Neural-network predictions for materials that may not exist

Calculations on MgWO4(0 1 0) (No. 13) with ML-RPBE yield an E_ads(C) from RPBE of 4.80 eV.
With an ML model of the study of adsorption in HSE06+D4 (starting from r2SCAN's structures), we obtain for Ti2MoN4(0 0 1) (No. 65) an E_ads(Cl) from HSE06+D4 of -1.17 eV.
Calculations on Y3Pt2Au(0 0 1) (No. 123) with an ML model of the study of adsorption in HSE06+D4 (starting from r2SCAN's structures) yield an energy of adsorption of OH from the D4-corrected HSE06 hybrid functional of -2.01 eV.
With ML-r2SCAN, we obtain for Ti6OS2(2-1-11) (No. 162) an E_ad of F using r²SCAN of -3.01 eV.